crystal, space group, system, method, result
Gd3Tl5, Cmcm, -, ML-DFT-r2SCAN, plasma frequency 2.84 eV
BaNb2O6, Pbam, "O migration by the vacancy mechanism, charge: -2, path: the easiest", ML-HSE06 on a learned potential's paths, migration barrier 0.55 eV